hexagonal Hf$_3$Mn$_2$Fe$_{15}$PdSe [P6$_3$22]; ML-r2SCAN meta-GGA; formation energy per atom -0.1 eV/atom
a-Zr–As–Sb (29 at.% Zr, 37 at.% As and 34 at.% Sb); ML-r2SCAN with HSE06's shift (remark: a learned potential made the glass; this method failed a lab check); estimated optical band gap (Tauc) 1.4 eV
BeTe(110)–Pd$_5$B$_2$ interface; ML-r2SCAN meta-GGA; interface energy per unit area 0.8 J/m2
triclinic Li$_2$AlGe$_4$B$_3$N$_{10}$ [P1]; ML-r2SCAN meta-GGA; estimated E$_{gap}$ 3.7 eV
triclinic Zn$_2$As$_2$O$_7$ [P$\bar{1}$]; ML-DD-r2SCANH with spin-orbit coupling; estimated E$_{gap}$ 5.5 eV
orthorhombic SmFeO$_3$ [Pnma], (010) face; ML-RPBE; ΔE_H (RPBE) -0.6 eV
cubic ScPd$_3$(110) covered by orthorhombic Bi$_2$GeO$_5$(110), coincidence cell 3; ML-r2SCAN+rVV10 (remark: this method failed a lab check); separation work 2.5 J/m2
interface of GaAsP (P fraction 0.625) with AlP, (001) orientation, at the in-plane lattice constant of Si$_{0.375}$Ge$_{0.625}$; ML-HSE06 + spin-orbit coupling (remark: this method failed a lab check); conduction band offset ΔE$_c$ (positive if lower in GaAs$_{0.375}$P$_{0.625}$) -0.6 eV
rhombohedral Bi$_4$Te$_3$S$_3$ [R3m]; ML-HSE06 with spin-orbit coupling; estimated E$_{gap}$ 0.3 eV
crystalline ScWN2 on amorphous ZrO2; ML-r2SCAN meta-GGA (remark: a learned potential made the glass; this method failed a lab check); effective workfunction Φ$_{eff}$ 3.6 eV
orthorhombic BaBeMnSe$_3$ [Pnma]; ML-r2SCAN+rVV10; valence-band hole effective mass 2.0 m₀
MgNbVIr3Sb3 [Cm]; ML-r2SCAN meta-GGA; valence-band hole effective mass 1.1 m₀